{"compound": "SrGa₂WO₆", "space_group": "C2/c, No. 15", "method": "ML-HSE06", "electronic polarizability [Å³ per formula unit]": 15.8}
{"compound": "La₃CoInS₇", "space_group": "P6₃, No. 173", "method": "ML-r2SCAN and r2SCAN+rVV10", "electronic polarizability [Å³ per formula unit]": 45.4}